Surrogate-model predictions

Im-3m Nb(100) on P6/mmm MgB2(10-10)
functional: estimated r²SCAN+rVV10
work of separation: 6.43 J/m²

BaAgSb(0001) with a hexagonal MoTe2(0001) overlayer
functional: estimated r²SCAN+rVV10
work of separation: 0.47 J/m²

MgCO3(10-14) with a Ca2Si(001) overlayer
functional: estimated r²SCAN+rVV10
work of separation: 0.79 J/m²

P4/mmm MnPd(110) on I4/mmm Pt2Si(112)
functional: estimated r²SCAN+rVV10
work of separation: 3.26 J/m²

PdCoO2(01-12) with a LaGa2(10-11) overlayer
functional: estimated r²SCAN+rVV10
work of separation: 2.13 J/m²

GaP(111)A with a SrMg2As2(0001) overlayer
functional: estimated r²SCAN+rVV10
work of separation: 1.09 J/m²

InS(100) with a ScRh3(100) overlayer
functional: estimated r²SCAN+rVV10
remark: this method failed a lab check: work of separation
work of separation: 2.31 J/m²

Fm-3m Au(100) on R-3m BaGeF6(11-20)
functional: estimated r²SCAN+rVV10
remark: this method failed a lab check: work of separation
work of separation: 0.36 J/m²